Task: estimate the ML-r²SCAN result for the interface between Zn$_{3}$Sb and ZrO$_{2}$ (remark: a learned potential made the glass).
Answer: work of separation W$_{sep}$ without relaxation 0.79 J/m²

Q: What does ML-r²SCAN give for SrTi$_{4}$O$_{9}$ [P4/n, tetragonal] (temperature: 300 K)?
A: The lattice thermal conductivity without isotope scattering is 5.0 W/m-K.

Q: What does ML-r²SCAN give for Y$_{3}$Pt$_{2}$Ga$_{4}$ [C2/m, monoclinic]?
A: The compression modulus is 100 GPa.

Q: What does ML-r²SCAN give for amorphous Zr75Y25 oxynitride with 20% N (remark: a learned potential made the glass)?
A: The total dielectric constant (electronic + ionic) is 24.6.

Q: What does an ML model of a learned potential give for non-crystalline Ga$_{0.52}$Si$_{0.42}$Y$_{0.06}$O$_{x}$N$_{y}$ (N/(N+O) = 0.26)?
A: The specific mass is 3.63 g/cm³.

Task: estimate the ML-r2SCAN+rVV10 with HSE06 band edges result for single-layer PtS$_{2}$ supported on Zn(10-10) (remark: this method failed a lab check).
Answer: n-SBH 0.78 eV

Task: estimate the ML-HSE06+SOC result for In0.125Al0.5625Ga0.3125As/In0.8125Al0.1875P on In0.5625Al0.4375As(110) (remark: this method failed a lab check).
Answer: conduction band offset of In$_{0.8125}$Al$_{0.1875}$P with respect to In$_{0.125}$Al$_{0.5625}$Ga$_{0.3125}$As -0.06 eV

Q: What does ML-r2SCAN+rVV10 give for a neutral Te vacancy defect in Cs$_{5}$ScAm$_{4}$Te$_{10}$ [C2/m, monoclinic] (Te-rich limit)?
A: The defect formation energy is 1.49 eV.

Q: What does ML-HSE06+SOC give for the interface of Ga$_{0.1875}$Al$_{0.8125}$As with In$_{0.5}$Al$_{0.5}$As$_{0.75}$Sb$_{0.25}$, coherently strained to (001)-oriented InP (remark: this method failed a lab check)?
A: The conduction band offset of In$_{0.5}$Al$_{0.5}$As$_{0.75}$Sb$_{0.25}$ with respect to Al$_{0.8125}$Ga$_{0.1875}$As is -0.10 eV.

Q: What does an ML model of a learned potential give for non-crystalline Ga$_{18}$Ge$_{22}$S$_{51}$Se$_{9}$?
A: The specific mass is 3.45 g/cm³.

Task: estimate the ML-HSE result for cadmium thiochromite (CdCr$_{2}$S$_{4}$) [Fd-3m, cubic].
Answer: ε$_{∞}$ 7.29

Q: What does ML-r²SCAN give for the Te_Nb + Nb_Te antisite pair in NbVTe$_{4}$ [P-3m1, trigonal] (charge: 0)?
A: The swap energy ΔE$_{swap}$ for two nearby atoms is 3.59 eV.

Task: estimate the ML-r²SCAN result for Cu3Sr on amorphous SiO2 (remark: a learned potential made the glass).
Answer: work of separation W$_{sep}$ without relaxation 1.90 J/m²

Q: What does ML-r2SCAN+rVV10 with HSE06 band edges give for interstitial S in YCuTeS [P3m1] (remark: further charges may be stable)?
A: The trap level E$_{t}$ − E$_{v}$ (+/0) is 0.01 eV.

Task: estimate the ML-r²SCAN result for the (111) facet of Pb$_{2}$Pd$_{3}$O$_{9}$ [I23, cubic].
Answer: vacuum work function 6.01 eV

Q: What does ML-r²SCAN give for the (02-21) facet of Sr$_{3}$LaNb$_{3}$O$_{12}$ [R3, rhombohedral]?
A: The E$_{surf}$ is 1.07 J/m².

Q: What does ML-r2SCAN with HSE06's shift give for non-crystalline Ge$_{21}$Se$_{33}$Si$_{17}$Te$_{29}$ (remark: a learned potential made the glass; this method failed a lab check)?
A: The estimated band gap energy by the Tauc method is 1.06 eV.

Q: What does ML-r2SCAN+rVV10 give for ThSnCl$_{6}$ [P-31c, trigonal]?
A: The effective mass of holes is 1.39 m_0.

Q: What does ML-r2SCAN+rVV10 give for the (100) surface of CaGa2SnN4 [Pmn21]?
A: The E$_{vac}$ − E$_{VBM}$ is 4.42 eV.

Task: estimate the ML-r²SCAN result for Ba6Co3PdO14 [Pbam].
Answer: CBM effective mass 11.3 m_0

Task: estimate the ML-r²SCAN result for the C_Zr + Zr_C antisite pair in Zr$_{3}$C$_{4}$ [Immm, orthorhombic] (charge: 0).
Answer: swap energy ΔE$_{swap}$ for two nearby atoms 10.30 eV

Q: What does ML-r²SCAN give for the (101) facet of Y$_{2}$PuO$_{6}$ [P2$_{1}$/c, monoclinic]?
A: The E$_{surf}$ is 0.80 J/m².

Q: What does ML-r²SCAN give for PtSn5Al2 [Pbam]?
A: The free-carrier plasma frequency is 5.09 eV.

Task: estimate the ML model of a dielectric-dependent hybrid+SOC result for SrHf0.75Ti0.25O3/Ba0.5Ca0.5Hf0.75Ge0.25O3 on LaScO3(001) (remark: this method failed a lab check).
Answer: valence band offset of SrHf$_{0.75}$Ti$_{0.25}$O$_{3}$ with respect to Ba$_{0.5}$Ca$_{0.5}$Hf$_{0.75}$Ge$_{0.25}$O$_{3}$ 0.20 eV